# Output of a DFT surrogate for real and hypothetical materials (not calculations)

According to ML-r2SCAN meta-GGA, Ti3Nb3As2S6(10-10) surface (P6_3/m) has a specific surface energy of 1.0 J/m².
At the ML-r²SCAN with hybrid band edges level, the GaN–a-Sm0.6Nb0.4O1.9 interface (remark: a learned potential made the glass; this method failed a lab check; 4f levels left out) shows a ΔEc (Sm0.6Nb0.4O1.9 relative to GaN) of 1.2 eV.
According to ML-DFT (PBEsol), Mg2Sb2O7(101) surface (P-1) has a specific surface energy of 1.0 J/m².
At the ML-r²SCAN+rVV10 level, KGaSnSi4P2 (P3m1) (temperature: 300) shows an isotopically pure average lattice thermal conductivity at 300 K (r2SCAN, BTE) of 14 W/m-K.